formula & symmetry & theory & result \\
\hline
Zr2VGa3 & R-3m & ML-r2SCAN meta-GGA & elastic constant (C33) 238 GPa \\
InAlP (In fraction 0.8125)/Zn0.25Cd0.1875Mg0.5625Se heterostructure on AlAs0.4375Sb0.5625(001) & - & ML-HSE06 + SOC & estimated first layer's gap 1.56 eV \\
YCa2Sb2 & #63 & ML-r2SCAN meta-GGA & interband ε2 (0.5 eV) 6.9 \\
Ir3Pt & #65 & ML-r2SCAN meta-GGA & mean interband ε2 from 800 to 2500 nm 73.2 \\